Surrogate-model predictions

formula  functional  remark  result
In (001) on top of Nb₃S₄ (10-10)  ML-predicted r2SCAN+rVV10  -  ideal work of separation (W_sep) 1.5 J/m2
LaCuO₃ (11-20) on top of Ga₂Te₅ (101)  ML-predicted r2SCAN+rVV10  this method failed a lab check: work of separation  ideal work of separation (W_sep) 1.1 J/m2
Fm-3m Ac(110) on F-43m LiAlSi(110)  ML-predicted r2SCAN+rVV10  this method failed a lab check: work of separation  ideal work of separation (W_sep) 2 J/m2
Zn (0001) bonded to CaSnO₃ (001)  ML-predicted r2SCAN+rVV10  this method failed a lab check: a work of adhesion's change between two substrates  separation work 1 J/m2
monoclinic MoO₂ (100) on top of Ba₃V₂O₈ (0001)  ML-predicted r2SCAN+rVV10  this method failed a lab check: work of separation  ideal work of separation (W_sep) 0.5 J/m2
WB (001) on top of Ta₃Al₂C (100)  ML-predicted r2SCAN+rVV10  -  ideal work of separation (W_sep) 4.3 J/m2
Ni₂Ge (101) on top of CaGa₄O₇ (100)  ML-predicted r2SCAN+rVV10  this method failed a lab check: work of separation  ideal work of separation (W_sep) 1.7 J/m2
LaRh (010) on top of MoB₂ (01-12)  ML-predicted r2SCAN+rVV10  -  ideal work of separation (W_sep) 2.4 J/m2